ML estimates (not first-principles results).

Compound  Space group  Case  Method  Remark  Trap level Et − Ev (+/0) [eV]
calcium iron nitride (Ca3Fe3N5)  P-1  native N interstitial  ML-HSE06 hybrid DFT  further charges may be stable  0.59